Estimated by a model fitted to DFT

formula & functional & remark & work of separation [J m⁻²] \\
\hline
Au(111)/PbSb$_{2}$O$_{6}$(10-12) interface & surrogate r²SCAN+rVV10 & this method failed a lab check: work of separation & 0.81 \\
Co$_{2}$AlSi$_{2}$(11-20)/Co$_{2}$MnSi(110) interface & surrogate r²SCAN+rVV10 & - & 3.82 \\
In(101)–TaN-terminated TaN(11−21) (ε-TaN type) interface & surrogate r²SCAN+rVV10 & this method has passed no lab check, and failed one on pairs that react & 1.84 \\
hexagonal NbN(10-11)/SrMg$_{2}$As$_{2}$(0001) interface & surrogate r²SCAN+rVV10 & this method failed a lab check: work of separation & 2.12 \\